Output of a DFT surrogate:

- VSrTeO6 (space group P312): ML-HSE06 predicted bandgap energy 2.85 eV
- Sr11Hg4GeTe16 (space group C222): ML-GW (G0W0@r2SCAN) predicted bandgap energy 1.68 eV
- Y3ZrIn3Ge3Pt18 (space group P-4m2): ML-HSE06 predicted bandgap energy 0.00 eV
- Mn6S7F5 (space group Amm2): ML-HSE06 predicted bandgap energy 0.00 eV
- BiCa6AsO2 (space group Fm-3m): ML-HSE06 predicted bandgap energy 0.27 eV
- PtEu6Se3S2 (space group C2/m): ML-HSE06 predicted bandgap energy 0.00 eV
- ZnH12PdN4F4 (space group P21/c): ML-HSE06 predicted bandgap energy 4.57 eV
- Mn3La2SrSe9I (space group R3m): ML-HSE06 predicted bandgap energy 0.00 eV
- Cu11Ca3Na3O19 (space group P2/m): ML-HSE06 predicted bandgap energy 0.00 eV
- Pt9ZrSc2 (space group P4/mmm): ML-HSE06 predicted bandgap energy 0.00 eV
- Al4Ga4SbAs7 (space group P2): ML-HSE06 predicted bandgap energy 1.72 eV
- C5H7Cl3O (space group Pc): ML-GW (G0W0@r2SCAN) predicted bandgap energy 7.60 eV
- Ti2ZnHgO6 (space group R3): ML-HSE06 predicted bandgap energy 3.61 eV
- GaNdO3 (space group R-3c): ML-HSE06 (remark: 4f levels left out) predicted bandgap energy 5.70 eV
- CdCa2Cl6 (space group C2/m): ML-HSE06+D3 predicted bandgap energy 5.59 eV
- W3B4 (space group Cmmm): ML-HSE06 predicted bandgap energy 0.00 eV
- Co2YCa7O12 (space group R3): ML-HSE06 predicted bandgap energy 3.04 eV
- Ti2Sc2HfN6 (space group R-3m): ML-HSE06 predicted bandgap energy 0.78 eV
- BaYPdSe3 (space group P4/mnc): ML-HSE06+D3 predicted bandgap energy 0.00 eV
- H3PtIn3O8 (space group R-3m): ML-G0W0 with spin-orbit coupling predicted bandgap energy 3.69 eV
- FrCl (space group F-43m): ML-HSE06 predicted bandgap energy 5.42 eV
- TiGa6NiO12 (space group R3): ML-HSE06 predicted bandgap energy 4.36 eV
- ZrPuF6 (space group Fm-3m): ML-HSE06 predicted bandgap energy 0.13 eV
- C16H12N2O8Zn (space group Fdd2): ML-HSE06 predicted bandgap energy 3.95 eV